{"formula": "MgHfZr4N6", "sg": "Cmmm", "xc": "ML-DFT-r2SCAN", "elastic stiffness C12 [GPa]": 121}
{"formula": "AgScTe2", "sg": "C2/c", "xc": "ML-r2SCAN+rVV10", "elastic stiffness C12 [GPa]": 32}
{"formula": "Sr2CaZr2Si2", "sg": "Immm", "xc": "ML-DFT-r2SCAN", "elastic stiffness C12 [GPa]": 27}
{"formula": "LuVO", "sg": "P21/c", "xc": "ML-DFT-r2SCAN", "elastic stiffness C12 [GPa]": 81}